Machine-learning estimates, not calculations

compound & space group & case & method & result \\
\hline
GaSb-I & - & chlorine–chlorine complex (Cl_Sb–Cl_Sb) & ML-predicted DFT-HSE06 & binding energy (positive if they attract) (between neutral defects) 0.69 eV \\
monoclinic HfO2 & - & tantalum–silver complex (Ta_Hf–Ag_Hf) & estimated DFT-HSE06 & binding energy (positive if they attract) (Ag_Hf(-1) + Ta_Hf(+1) → Ag_Hf–Ta_Hf(0)) 0.42 eV \\
ceria (CeO2) & Fm-3m, #225 & indium–calcium complex (In_Ce–Ca_Ce) & ML-estimated DFT-HSE06 & binding energy (positive if they attract) (Ca_Ce(+1) + In_Ce(-1) → Ca_Ce–In_Ce(0)) 0.85 eV \\
tungstenite (WS2) & P63/mmc, #194 & carbon–phosphorus complex (C_i–P_S) & ML-DFT-HSE06 & binding energy (positive if they attract) (P_S(-1) + C_i(+2) → P_S–C_i(+1)) 2.29 eV \\
alpha-quartz SiO2 & - & fluorine–bromine complex (F_O–Br_O) & ML-predicted DFT-HSE06 & binding energy (positive if they attract) (between neutral defects) 3.39 eV \\
monoclinic ZrO2 & P21/c & Si on O's site next to interstitial Cu & ML-estimated DFT-HSE06 & binding energy (positive if they attract) (Si_O(+4) + Cu_i(+1) → Si_O–Cu_i(+5)) 0.23 eV \\
α-CaF2 & - & yttrium–tantalum complex (Y_Ca–Ta_Ca) & estimated DFT-HSE06 & binding energy (positive if they attract) (Ta_Ca(-1) + Y_Ca(-1) → Ta_Ca–Y_Ca(-2)) 1.15 eV \\
Si2N2O & Cmc21, #36 & nitrogen–sulfur complex (N_i–S_N) & surrogate DFT-HSE06 & binding energy (positive if they attract) (S_N(+1) + N_i(-2) → S_N–N_i(-1)) 2.75 eV \\